Crystal	Method	Remark	Mass density ρm [g cm⁻³]
a-In-Si-Al-Zn-O (cation ratio In:Si:Al:Zn = 58:28:8:6)	ML-r2SCAN+rVV10	a learned potential made the glass	5.27
a-Ge-Si-Lu-O (cation ratio Ge:Si:Lu = 52:26:22)	ML-r2SCAN+rVV10	a learned potential made the glass	4.64
amorphous Zr68Ta19N7Ti6	ML-r2SCAN	a learned potential made the glass	8.04
amorphous Ni56La24Te20 oxide	ML-r2SCAN+rVV10	a learned potential made the glass	5.82
tungsten-iron-boron metallic glass (74 at.% W, 16 at.% Fe and 10 at.% B)	ML-r2SCAN	a learned potential made the glass	16.55
amorphous Hf-doped Nb2O5 (21 cation % Hf)	ML-r2SCAN+rVV10	a learned potential made the glass	5.04
tungsten-zirconium-carbon metallic glass (73 at.% W, 7 at.% Zr and 20 at.% C)	ML-r2SCAN	a learned potential made the glass	15.86
a-Sn-Zr-Zn-O (cation ratio Sn:Zr:Zn = 67:30:3)	ML-r2SCAN+rVV10	a learned potential made the glass	6.19
iron-cobalt-niobium-boron metallic glass (42 at.% Fe, 35 at.% Co, 16 at.% Nb and 7 at.% B)	ML-r2SCAN	a learned potential made the glass	8.19
a-Al29.9La15.4O27.9N26.8	ML-r2SCAN+rVV10	a learned potential made the glass	4.56
a-Bi-Si-O (cation ratio Bi:Si = 68:32)	ML-r2SCAN+rVV10	a learned potential made the glass	7.00
amorphous gallium-tellurium-sulfur (11 at.% Ga, 52 at.% Te and 37 at.% S)	ML-r2SCAN+rVV10	a learned potential made the glass	4.66
a-Si-La-P-O (cation ratio Si:La:P = 62:35:3)	ML-r2SCAN+rVV10	a learned potential made the glass	3.96
amorphous Zn86Sn10In4 oxide	ML-r2SCAN+rVV10	a learned potential made the glass	5.81
amorphous Se82Al18 oxide	ML-r2SCAN+rVV10	a learned potential made the glass	3.95
amorphous indium-tellurium-selenium (21 at.% In, 32 at.% Te and 47 at.% Se)	ML-r2SCAN+rVV10	a learned potential made the glass	5.45